ML estimates for possibly hypothetical materials (not calculations).

When crystalline Ru3Hf on amorphous Al2O3 with 2 O/nm² between them is calculated with ML-r²SCAN (remark: a learned potential made the glass), the unrelaxed work of separation is 2.9 J/m².
We ran ML-r²SCAN on Hf3W in contact with amorphous ZrO2 (remark: a learned potential made the glass) and found that its unrelaxed work of separation is 4.3 J/m².
When crystalline Ta3AlN4 in contact with amorphous ZrO2 is calculated with ML-r²SCAN (remark: a learned potential made the glass), the unrelaxed work of separation is 2.3 J/m².
When crystalline Zr3WN4 in contact with amorphous Al2O3, with 2 O/nm² at the interface is calculated with ML-r²SCAN (remark: a learned potential made the glass), the unrelaxed work of separation is 3.7 J/m².